According to ML-r2SCAN+rVV10, a C12H12Cl3N2Sb(001) slab in P-1, #2 (from the bulk band edges) has an ionization potential (IP) of 5.89 eV. At the ML-r²SCAN level, cesium molybdate in C2/m, #12 shows a predicted bandgap energy of 5.03 eV.